Machine-learning estimates, not calculations

ML-estimated r²SCAN run on zinc-blende boron nitride, Al interstitial migration, 1- charge state finished: migration barrier = 2.65 eV
estimated r²SCAN run on diamond-cubic carbon, diffusion of C-site Pd via C vacancies, 2+ charge state finished: migration barrier = 9.07 eV
surrogate HSE06 run on β-gallium oxide, B interstitial migration, 1+ charge state finished: migration barrier = 1.22 eV
ML-estimated HSE06 run on magnesium oxide (MgO), diffusion of O-site Br via O vacancies, 1+ charge state finished: migration barrier = 4.58 eV
ML-predicted r²SCAN run on orthorhombic nickel monosilicide, diffusion of Si-site Ba via Si vacancies finished: migration barrier = 2.26 eV
ML-HSE06 run on cuprite cuprous oxide, Si interstitial migration, 2+ charge state finished: migration barrier = 0.75 eV
ML-r²SCAN run on gallium antimonide (GaSb), S interstitial migration, 2- charge state finished: migration barrier = 1.1 eV
surrogate r²SCAN run on zircon-type ZrSiO4, diffusion of O-site Cl via O vacancies, 3+ charge state finished: migration barrier = 2.66 eV
estimated HSE06 run on bixbyite indium oxide, diffusion of In-site Cu via In vacancies, 5- charge state finished: migration barrier = 1.81 eV
ML-r²SCAN run on BAs in F-43m, H migration by the interstitial mechanism, zinc-blende, charge -1 finished: migration barrier = 0.97 eV
ML-predicted HSE06 run on α-quartz silica, diffusion of O-site P via O vacancies, 1- charge state finished: migration barrier = 4.98 eV
ML-predicted r²SCAN run on θ-alumina, P interstitial migration, 1+ charge state finished: migration barrier = 0.71 eV
surrogate r²SCAN run on bulk 2H-tungsten disulfide, vanadium interstitial migration, 2+ charge state finished: migration barrier = 1.4 eV
estimated r²SCAN run on zinc-blende ZnS, Hf interstitial migration, 4+ charge state finished: migration barrier = 1.63 eV
estimated HSE06 run on zinc telluride (ZnTe), N interstitial migration, 1+ charge state finished: migration barrier = 1.02 eV
estimated r²SCAN run on orthorhombic disilicon dinitride oxide, diffusion of N-site I via N vacancies, 1+ charge state finished: migration barrier = 4.57 eV